Machine-learning estimates for materials that may not exist.

| Crystal | Symmetry | Case | Theory | Result |
|---|---|---|---|---|
| B7C3N3 | P6_3mc | for T = 300 K | ML-r2SCAN meta-GGA | isotopically pure lattice thermal conductivity 197 W/(m K) |
| Ca6VO8 | Fm-3m | for T = 300 K | ML-r²SCAN+U | isotopically pure lattice thermal conductivity 7 W/(m K) |
| Zn2Fe3GaO8 | R-3m | for T = 300 K | ML-r²SCAN+U | isotopically pure lattice thermal conductivity 19 W/(m K) |
| Bi2ZrO5 | Pnma | temperature: 300 | ML-r2SCAN meta-GGA | mean lattice thermal conductivity with one isotope of each element at 300 K by the Boltzmann equation in r2SCAN 1.8 W/(m K) |
| Cd4Se3S | R3m | - | ML-r²SCAN+rVV10 | mean lattice thermal conductivity with one isotope of each element at 300 K by the Boltzmann equation in r2SCAN 6 W/(m K) |
| YBi5Ti3MoO18 | P1 | - | ML-r2SCAN meta-GGA | mean lattice thermal conductivity with one isotope of each element at 300 K by the Boltzmann equation in r2SCAN 1.3 W/(m K) |
| Sc2GeO5 | P-1 | temperature: 300 | ML-r2SCAN meta-GGA | mean lattice thermal conductivity with one isotope of each element at 300 K by the Boltzmann equation in r2SCAN 9 W/(m K) |
| ZnBeTe2 | Pna2_1 | for T = 300 K | ML-r²SCAN+rVV10 | isotopically pure lattice thermal conductivity 16 W/(m K) |
| CaRe2W4O20 | Pm | temperature: 300 | ML-r2SCAN meta-GGA | mean lattice thermal conductivity with one isotope of each element at 300 K by the Boltzmann equation in r2SCAN 1.7 W/(m K) |
| LaZn3P3 | P6_3/mmc | temperature: 300 | ML-r²SCAN+rVV10 | mean lattice thermal conductivity with one isotope of each element at 300 K by the Boltzmann equation in r2SCAN 4 W/(m K) |
| Be2TiSe4 | Fd-3m | for T = 300 K | ML-r2SCAN meta-GGA | isotopically pure lattice thermal conductivity 9 W/(m K) |
| MgSnTe2 | P3m1 | - | ML-r2SCAN meta-GGA | mean lattice thermal conductivity with one isotope of each element at 300 K by the Boltzmann equation in r2SCAN 2.3 W/(m K) |
| CsSmHAs3O10 | P-1 | at 300 K | ML-r2SCAN meta-GGA | isotopically pure lattice thermal conductivity 1.2 W/(m K) |
| Ba2AlF7 | C2/c | at 300 K | ML-r2SCAN meta-GGA | isotopically pure lattice thermal conductivity 1.1 W/(m K) |
| Cd2Cu2Ag2Ge2Te3Se5 | P-1 | - | ML-r²SCAN+rVV10 | mean lattice thermal conductivity with one isotope of each element at 300 K by the Boltzmann equation in r2SCAN 0.7 W/(m K) |
| RbSnGe | Cmm2 | - | ML-r2SCAN meta-GGA | mean lattice thermal conductivity with one isotope of each element at 300 K by the Boltzmann equation in r2SCAN 0.5 W/(m K) |